Values estimated by a neural network for possibly hypothetical materials.

According to ML-r²SCAN, a (100)-oriented surface of Ti3ZnC [No. 221] has a vacuum work function of 4.0 eV.
At the ML-r²SCAN+rVV10 level, ZnV2O6(001)/CuAl(001), fit 4 (remark: this method failed a lab check) shows a separation work of 1.6 J/m^2.
At the ML-r²SCAN with HSE06 band edges level, Mg vacancy in Mg2MoO4 [Fddd] (remark: further charges may be stable) shows a trap level Et − Ev (0/-) of 1.1 eV.
At the ML-r²SCAN+rVV10 level, amorphous Te61As20Si11Y8 (remark: a learned potential made the glass) shows an E_form of -0.1 eV/atom.
According to ML-r²SCAN, YPdAg [No. 107] has a formation energy of -0.6 eV/atom.
According to an ML model of the study of a defect (r²SCAN, against HSE06's band edges), interstitial H in Tb3IrO6 [R-3] (remark: further charges may be stable) has a defect formation energy for a midgap Fermi level, minimized over the allowed atomic chemical potentials of 1.7 eV.
According to ML-r²SCAN, the (011) surface of Na2CaP2O7 [P-1] (from the bulk band edges) has a valence band maximum below the vacuum level of 6.2 eV.
According to ML-r²SCAN+rVV10, Ba2NF(01-12)/SrS2(112), fit 3 (remark: this method failed a lab check) has a separation work of 0.9 J/m^2.